Estimated by a model fitted to DFT

{"compound": "orthorhombic Si2N2O", "system": "Li at a Si site beside a F atom occupying a N site", "method": "estimated HSE06", "binding energy of the pair in charge state +2 [eV]": 2.2}
{"compound": "diamond cubic Si", "space_group": "Fd-3m", "system": "substitutional F on the Si site in the first coordination shell of one C atom in an interstitial position", "method": "ML-estimated HSE06", "binding energy (positive if they attract) (F_Si(0) + C_i(0) → F_Si–C_i(0)) [eV]": 3.22}
{"compound": "hexagonal La2O3", "system": "C at a site normally held by La and a vacancy left by a missing La atom on neighbouring sites", "method": "estimated HSE06", "remark": "shallow levels aren't counted", "energy of the -2/-4 transition above the valence band top [eV]": 4.37}
{"compound": "4H-SiC", "system": "As on the Si sublattice next to the Al_C substitutional defect", "method": "surrogate HSE06", "remark": "shallow levels aren't counted", "+2/+1 thermodynamic level below the CBM [eV]": 2.81}
{"compound": "ZnS", "space_group": "F-43m", "system": "Pt atom at an interstitial site in charge state 0, zinc-blende", "method": "estimated r2SCAN", "long-range migration barrier [eV]": 0.78}
{"compound": "hexagonal GeO2", "system": "Zn at a site normally held by Ge as a nearest neighbour of a single Be atom replacing Ge", "method": "ML-predicted HSE06", "stabilization energy of the pair in Be_Ge(-1) + Zn_Ge(-1) → Be_Ge–Zn_Ge(-2) [eV]": 0.94}
{"compound": "monoclinic ZrO2", "system": "F atom occupying an O site next to a Li_i interstitial", "method": "ML-predicted HSE06", "binding energy with the Fermi level at the host's own trapped hole's level [eV]": -0.15}
{"compound": "molybdenite (MoS2)", "space_group": "P63/mmc", "system": "Cl at a site normally held by S in the first coordination shell of a single O atom replacing S", "method": "ML-estimated HSE06", "fixed-charge binding energy (q = 0) [eV]": 0.17}
{"compound": "rhombohedral perovskite LaAlO3", "system": "first-neighbour pair formed by one Ca atom in place of a host Al atom and N on the O sublattice", "method": "surrogate HSE06", "remark": "shallow levels aren't counted", "thermodynamic charge transition level (+2/0) from the valence band [eV]": 1.55}
{"compound": "ZnTe", "system": "Y substituting Zn and migrating via a Zn vacancy with charge -1, zinc-blende", "method": "ML-estimated r2SCAN", "rate-limiting migration barrier [eV]": 1.47}
{"compound": "bulk hexagonal BN", "system": "I on N's site next to Li on B's site", "method": "ML-HSE06", "complex binding energy for total charge +1 [eV]": 4.49}
{"compound": "monoclinic Ga2O3", "system": "complex of Cl substituting for O and a Ni atom at an interstitial site", "method": "ML-HSE06", "charge-conserving binding energy for Cl_O(+1) + Ni_i(+1) → Cl_O–Ni_i(+2) [eV]": -0.47}
{"compound": "m-HfO2", "system": "interstitial N and the Ba-on-Hf substitution side by side", "method": "estimated HSE06", "binding energy (positive if they attract) (Ba_Hf(-2) + N_i(+1) → Ba_Hf–N_i(-1)) [eV]": 1.45}
{"compound": "wurtzite AlN", "system": "nearest-neighbor pair of a C_i interstitial and selenium in place of one nitrogen atom", "method": "ML-HSE06", "binding energy for Se_N(+1) + C_i(+4) → Se_N–C_i(+5) [eV]": -1.94}
{"compound": "α-Al2O3", "system": "nearest-neighbour configuration of a single Ca atom replacing Al and Se substituting for O", "method": "ML-HSE06", "binding energy for Ca_Al(-1) + Se_O(+2) → Ca_Al–Se_O(+1) [eV]": 1.77}
{"compound": "rutile (TiO2)", "system": "As substituting for Ti next to a Cl_O substitution", "method": "ML-predicted HSE06", "binding energy (positive if they attract) (As_Ti(+1) + Cl_O(+3) → As_Ti–Cl_O(+4)) [eV]": 0.13}
{"compound": "SiO2", "system": "-1 state of vacancy-mediated Br_O (V_O partner), α-quartz", "method": "ML-predicted r2SCAN", "migration energy [eV]": 4.82}
{"compound": "wurtzite ZnO", "space_group": "P63mc", "system": "C_O-N_O pair", "method": "estimated HSE06", "remark": "shallow levels aren't counted", "(+1/-1) level measured from the valence band maximum [eV]": 1.96}
{"compound": "cubic Y2O3", "system": "Cl atom at an interstitial site beside substitutional Cu on the Y sublattice", "method": "estimated HSE06", "pair binding energy for a Fermi level at the conduction band's bottom [eV]": 0.2}
{"compound": "cassiterite (SnO2)", "system": "Al-on-Sn substitution as a nearest neighbour of a single Ni interstitial", "method": "ML-HSE06", "binding energy (positive if they attract) (Al_Sn(-1) + Ni_i(+2) → Al_Sn–Ni_i(+1)) [eV]": 1.56}
{"compound": "2H-WS2", "space_group": "P63/mmc", "system": "V_W-Ni_i complex", "method": "ML-predicted HSE06", "remark": "shallow levels aren't counted", "thermodynamic charge transition level (0/-1) from the valence band [eV]": 0.52}
{"compound": "ZrN", "space_group": "Fm-3m", "system": "vacancy-assisted In on Zr sites (with V_Zr), rock-salt", "method": "ML-r2SCAN", "migration barrier [eV]": 3.56}
{"compound": "bixbyite In2O3", "space_group": "Ia-3", "system": "S on O's site next to interstitial H", "method": "surrogate HSE06", "binding energy (positive if they attract) (S_O(+2) + H_i(+1) → S_O–H_i(+3)) [eV]": -0.45}
{"compound": "YOF", "space_group": "R-3m", "system": "migration of interstitial Au, rhombohedral, charge -1", "method": "ML-predicted r2SCAN", "diffusion barrier [eV]": 1.45}